Estimates, from a fitted model

# ML-estimated characteristic Debye temperature [K]; ML-estimated linear thermal expansion coefficient [×10⁻⁶ K⁻¹]; ML-estimated shear modulus [GPa]; ML-estimated thermal conductivity [W/(cm K)]; ML-estimated volume per atom [Å^3]
Ba$_2$PdP$_2$ = 230 15 26 0.059 26.9
Eu$_3$Mn$_4$Cu$_2$As$_6$ = 240 16 34 0.0258 20.7
YSi5Rh = 470 10 62 0.127 16.77
YbGe$_2$Ru$_3$ = 310 9 71 0.105 16.20
In0.83Sn0.17 = 120 28 6.7 0.498 26.4
Sr$_{0.9}$Ca$_{0.1}$TiO$_3$ (Pm$\bar{3}$m) = 530 10 110 0.073 11.88
Co0.6Au0.4 = 270 15 54 0.410 13.58
Ni$_3$Sc$_2$Si$_5$ = 530 11 80 0.173 13.95